Neural-network predictions.

| formula | symmetry | theory | r2SCAN electronic dielectric constant |
|---|---|---|---|
| Sr₆Mg(CO₃)₇ | #148 | ML-r2SCAN meta-GGA | 2.71 |